ordered Mg0.75Zn0.25O (#123), Li-on-Mg substitution, growth conditions most conducive to defect formation
functional: ML-r2SCAN with HSE06 band edges
remark: further charges may be stable
formation energy with the Fermi level at midgap: -0.67 eV

BeSnAsP (#9), Sb-on-Sn substitution
functional: an ML model of the study of a defect (r2SCAN, against HSE06's band edges)
remark: further charges may be stable
mid-gap defect formation energy in the most favourable chemical-potential limit: 1.09 eV

ordered In0.5Al1.5O3 (#2), vacant In site, growth conditions most conducive to defect formation
functional: ML-r2SCAN with HSE06 band edges
remark: further charges may be stable
formation energy with the Fermi level at midgap: 4.67 eV

Mg2MnZnPd2O9 (#31), Na interstitial defect
functional: an ML model of the study of a defect (r2SCAN, against HSE06's band edges, with one trapped carrier's self-interaction removed)
remark: further charges may be stable
mid-gap defect formation energy in the most favourable chemical-potential limit: 2.71 eV

Cu2MgGeTeSe3 (Cm), Se vacancy, in the growth that favours it most
functional: ML-r2SCAN+rVV10 with HSE06 band edges
remark: further charges may be stable
formation energy with the Fermi level at midgap: 1.81 eV

CdIn4As4S (#160), Co-on-In substitution, growth conditions most conducive to defect formation
functional: ML-r2SCAN+rVV10 with HSE06 band edges
remark: further charges may be stable
formation energy with the Fermi level at midgap: 1.44 eV

Zn2TeSe (Cm), Al on Zn's site, in the growth that favours it most
functional: ML-r2SCAN+rVV10 with HSE06 band edges
remark: further charges may be stable
formation energy with the Fermi level at midgap: 0.18 eV

Na3PO4 (Pmn21), interstitial O, in the growth that favours it most
functional: ML-r2SCAN with HSE06 band edges
remark: further charges may be stable
formation energy with the Fermi level at midgap: 2.59 eV

In2GeSe2 (P-3m1), Tb on In's site, in the growth that favours it most
functional: ML-r2SCAN+rVV10 with HSE06 band edges
remark: further charges may be stable
formation energy with the Fermi level at midgap: 1.36 eV

La2Ti2O7 (#227), vacant O site, growth conditions most conducive to defect formation
functional: ML-r2SCAN with HSE06 band edges
remark: further charges may be stable
formation energy with the Fermi level at midgap: -1.97 eV

LaNb3O9 (#62), La antisite on the Nb site, growth conditions most conducive to defect formation
functional: ML-r2SCAN with HSE06 band edges
remark: further charges may be stable
formation energy with the Fermi level at midgap: 2.49 eV

LaRhO3 (#62), F-on-O substitution, growth conditions most conducive to defect formation
functional: ML-r2SCAN with HSE06 band edges
remark: further charges may be stable
formation energy with the Fermi level at midgap: 1.30 eV

CuVO3 (#148), Sm-on-Cu substitution, growth conditions most conducive to defect formation
functional: ML-r2SCAN with HSE06 band edges
remark: further charges may be stable
formation energy with the Fermi level at midgap: 2.02 eV

NbScO4 (#2), Zr-on-Nb substitution, growth conditions most conducive to defect formation
functional: ML-r2SCAN with HSE06 band edges
remark: further charges may be stable
formation energy with the Fermi level at midgap: -0.13 eV

Na2Cr2TiS6 (#12), Na antisite on the Ti site, growth conditions most conducive to defect formation
functional: ML-r2SCAN with HSE06 band edges
remark: further charges may be stable
formation energy with the Fermi level at midgap: 1.62 eV

Sc2GeS4 (#227), Al-on-Ge substitution, growth conditions most conducive to defect formation
functional: ML-r2SCAN+rVV10 with HSE06 band edges
remark: further charges may be stable
formation energy with the Fermi level at midgap: 0.80 eV

AgInS2 (I-42d), In on S's site, in the growth that favours it most
functional: ML-r2SCAN with HSE06 band edges
remark: further charges may be stable
formation energy with the Fermi level at midgap: 2.57 eV

Ta3Ti14AlSi6O49 (#2), F-on-O substitution
functional: an ML model of the study of a defect (r2SCAN, against HSE06's band edges)
remark: further charges may be stable
mid-gap defect formation energy in the most favourable chemical-potential limit: -1.21 eV

InGaS3 (#36), Sn-on-In substitution, growth conditions most conducive to defect formation
functional: ML-r2SCAN+rVV10 with HSE06 band edges
remark: further charges may be stable
formation energy with the Fermi level at midgap: 0.08 eV

BaSrY2S5 (#123), vacant Ba site, growth conditions most conducive to defect formation
functional: ML-r2SCAN+rVV10 with HSE06 band edges
remark: further charges may be stable
formation energy with the Fermi level at midgap: 1.28 eV

BiSe2 (#12), Sb-on-Se substitution, growth conditions most conducive to defect formation
functional: ML-r2SCAN+rVV10 with HSE06 band edges
remark: further charges may be stable
formation energy with the Fermi level at midgap: 1.57 eV

SrSeO3 (#11), La-on-Sr substitution, growth conditions most conducive to defect formation
functional: ML-r2SCAN with HSE06 band edges
remark: further charges may be stable
formation energy with the Fermi level at midgap: 0.35 eV

CdZnSe2 (I-42d), Sn on Se's site
functional: an ML model of the study of a defect (r2SCAN+rVV10, against HSE06's band edges)
remark: further charges may be stable
mid-gap defect formation energy in the most favourable chemical-potential limit: 2.33 eV

Cd3Zn12CoSe16 (#217), Zn interstitial, growth conditions most conducive to defect formation
functional: ML-r2SCAN+rVV10 with HSE06 band edges
remark: further charges may be stable
formation energy with the Fermi level at midgap: 1.62 eV

HfSnO4 (P-421m), N on O's site, in the growth that favours it most
functional: ML-r2SCAN with HSE06 band edges
remark: further charges may be stable
formation energy with the Fermi level at midgap: 2.84 eV

Ga2Te5 (#87), O-on-Te substitution, growth conditions most conducive to defect formation
functional: ML-r2SCAN+rVV10 with HSE06 band edges
remark: further charges may be stable
formation energy with the Fermi level at midgap: 1.59 eV

LiMg2Si4As7 (#4), Li interstitial, growth conditions most conducive to defect formation
functional: ML-r2SCAN+rVV10 with HSE06 band edges
remark: further charges may be stable
formation energy with the Fermi level at midgap: 0.67 eV

BaAuSF (Cmme), Ca on Ba's site, in the growth that favours it most
functional: ML-r2SCAN with HSE06 band edges
remark: further charges may be stable
formation energy with the Fermi level at midgap: 0.51 eV

C11H13NO (P21), interstitial O, in the growth that favours it most
functional: ML-r2SCAN with HSE06 band edges
remark: further charges may be stable
formation energy with the Fermi level at midgap: 1.88 eV

leiteite ZnAs2O4, Cl-on-O substitution, growth conditions most conducive to defect formation
functional: ML-r2SCAN+rVV10 with HSE06 band edges
remark: further charges may be stable
formation energy with the Fermi level at midgap: 1.41 eV

RuP2 (#58), C-on-P substitution, growth conditions most conducive to defect formation
functional: ML-r2SCAN with HSE06 band edges
remark: further charges may be stable
formation energy with the Fermi level at midgap: 3.05 eV

beta-Rb2C2O4, vacant C site, growth conditions most conducive to defect formation
functional: ML-r2SCAN with HSE06 band edges
remark: further charges may be stable
formation energy with the Fermi level at midgap: 3.00 eV